Surrogate-model predictions

{"compound": "4H-SiC", "space_group": "P63mc", "system": "substitutional Cl impurity at the C site adjacent to a substitutional Cl impurity at the C site", "method": "ML-predicted HSE", "remark": "shallow levels aren't counted", "triple donor level (2+/3+) below Ec [eV]": 1.65}